{"compound": "Cu₃Al(100) contact to molybdenum diselenide (0001)", "method": "ML-r2SCAN+rVV10 with HSE06 band edges", "remark": "this method failed a lab check", "n-type Schottky barrier [eV]": 0.53}
{"compound": "diiridium phosphide (100) contact to antimony telluride (0001)", "method": "ML-r2SCAN+rVV10 with HSE06 band edges", "remark": "this method failed a lab check", "n-type Schottky barrier [eV]": -0.14}
{"compound": "vanadium(110) contact to CaGa₄O₇(100)", "method": "ML-r2SCAN+rVV10 with HSE06 band edges", "remark": "this method failed a lab check", "n-type Schottky barrier [eV]": 0.41}
{"compound": "LaMg(110) contact to silver zinc tin sulfide (001)", "method": "ML-r2SCAN+rVV10 with HSE06 band edges", "remark": "this method failed a lab check", "n-type Schottky barrier [eV]": 0.29}
{"compound": "sodium(111) contact to indium monoselenide (0001) [P6̄m2]", "method": "ML-r2SCAN+rVV10 with HSE06 band edges", "remark": "this method failed a lab check", "n-type Schottky barrier [eV]": 0.00}
{"compound": "TiW(110) [bcc (110)] contact to ScAuSn(110)", "method": "ML-r2SCAN+rVV10 with HSE06 band edges", "remark": "this method failed a lab check", "n-type Schottky barrier [eV]": 0.20}
{"compound": "lanthanum tristannide (110) contact to Y₄Mo₃O₁₂(011̄) [P1̄]", "method": "ML-r2SCAN+rVV10 with HSE06 band edges", "remark": "this method failed a lab check", "n-type Schottky barrier [eV]": 0.28}
{"compound": "P63/mmc Mg(0001) on I-42d CuGaSe2(103), fit 2", "method": "ML-r2SCAN+rVV10 with HSE06 band edges", "remark": "this method failed a lab check", "n-type Schottky barrier [eV]": 0.41}
{"compound": "tantalum nitride (101̄0) [P6̄2m] contact to thallium indium ditelluride (100)", "method": "ML-r2SCAN+rVV10 with HSE06 band edges", "remark": "this method failed a lab check", "n-type Schottky barrier [eV]": 0.11}
{"compound": "gold(111) contact to magnesium sulfide (100)", "method": "ML-r2SCAN+rVV10 with HSE06 band edges", "remark": "this method failed a lab check", "n-type Schottky barrier [eV]": 1.99}
{"compound": "Ti₅Si₄(101) contact to cubic strontium zirconate (100)", "method": "ML-r2SCAN+rVV10 with HSE06 band edges", "remark": "this method failed a lab check", "n-type Schottky barrier [eV]": 1.14}
{"compound": "niobium(111) contact to terbium phosphate (110)", "method": "ML-r2SCAN+rVV10 with HSE06 band edges", "remark": "this method failed a lab check; 4f levels left out", "n-type Schottky barrier [eV]": 2.56}